# Predictions of a model fitted to DFT for materials that may not exist (not first-principles results)

Crystal  Symmetry  System  Theory  Remark  Result
MnGa<sub>2</sub>S<sub>4</sub> bilayer  -  -  ML-r2SCAN+rVV10  this method failed a lab check  ideal work of separation 0.298 J/m2
Ag(TlF<sub>6</sub>)<sub>2</sub>  P-1, #2  -  ML-r2SCAN+rVV10 and HSE06  -  optical permittivity ε<sub>opt</sub> 2.91
LiNO2·H2O(112) slab  P21/c, no. 14  -  an ML model of the study of adsorption in HSE06 (starting from r2SCAN's structures)  -  HSE06 adsorption energy of NH<sub>3</sub> -0.83 eV
amorphous SiTaO<sub>x</sub>N<sub>y</sub> (Si:Ta = 72:28, O:N = 66:34)  -  -  an ML model of a learned potential  -  density (d) 4.16 g cm⁻³
KTaO<sub>3</sub>/Ba<sub>0.5</sub>Sr<sub>0.5</sub>TiO<sub>3</sub> heterojunction on a (001) Ba<sub>0.5</sub>Pb<sub>0.5</sub>SnO<sub>3</sub> substrate  -  -  an ML model of a dielectric-dependent hybrid+SOC  this method failed a lab check  VBO (KTaO<sub>3</sub> − Ba<sub>0.5</sub>Sr<sub>0.5</sub>TiO<sub>3</sub>) -0.28 eV
Ba<sub>3</sub>In<sub>2</sub>Sb<sub>4</sub>  Pnma, #62  -  ML-HSEsol  -  formation enthalpy -0.92 eV/atom
RbCdSiAgO<sub>4</sub>  C2, #5  at 300 K  ML-r²SCAN  -  isotopically pure κ<sub>ph</sub> 1.06 W/m·K
La0.5Y0.5Al0.5In0.5O3/KTaO3 on SrTiO3(001)  -  -  an ML model of a dielectric-dependent hybrid+SOC  this method failed a lab check  VBO (La<sub>0.5</sub>Y<sub>0.5</sub>Al<sub>0.5</sub>In<sub>0.5</sub>O<sub>3</sub> − KTaO<sub>3</sub>) -0.02 eV
K<sub>3</sub>BiNi<sub>2</sub>O<sub>6</sub>  C2/m, #12  -  ML-r²SCAN  -  compression modulus 99 GPa
Mg4P6N12S  I-43m  Si on N's site  ML-r2SCAN with HSE06 band edges  further charges may be stable  (0/-1) acceptor level above the valence band 4.03 eV
CaSn<sub>0.5</sub>Ti<sub>0.5</sub>O<sub>3</sub>/PbTiO<sub>3</sub> heterojunction on a (001) SrTiO<sub>3</sub> substrate  -  -  an ML model of a dielectric-dependent hybrid+SOC  this method failed a lab check  VBO (CaSn<sub>0.5</sub>Ti<sub>0.5</sub>O<sub>3</sub> − PbTiO<sub>3</sub>) -1.67 eV
MnTeF6  Pnma  -  ML-r2SCAN+D4  -  compression modulus 30.7 GPa
amorphous W53Zn42Hf5 oxide  -  -  ML-r2SCAN+rVV10  a learned potential made the glass  ΔE<sub>form</sub> -2.16 eV/atom
Ba2BiCuS5  Cmc21  -  ML-HSE  -  predicted energy gap 0.00 eV
CaGeO<sub>3</sub>  Pnma, #62  calcium self-interstitial, in the growth that favours it most  ML-r2SCAN with HSE06 band edges  further charges may be stable  formation energy for E<sub>F</sub> in the middle of the band gap 5.52 eV
Cs3Y(PO4)2  P21  -  ML-r²SCAN  without LO-TO splitting  highest Γ-point phonon frequency 1102 cm-1